Estimates for ideal, clean interfaces

* cubic SrHg(100)/tetragonal Ba4Sb2O(001) interface: ML-predicted r2SCAN+rVV10 (remark: this method failed a lab check: work of separation) work of interfacial separation 0.71 J/m²
* tetragonal Ag2BaGeS4(110)/layered lithium niobite (0001) interface: ML-predicted r2SCAN+rVV10 work of interfacial separation 0.8 J/m²
* cubic Sc3InN(110)/hexagonal zinc(0001) interface: ML-predicted r2SCAN+rVV10 work of interfacial separation 1.86 J/m²
* orthorhombic indium phosphate (011)/orthorhombic zinc germanium nitride (010) interface: ML-predicted r2SCAN+rVV10 work of interfacial separation 1.32 J/m²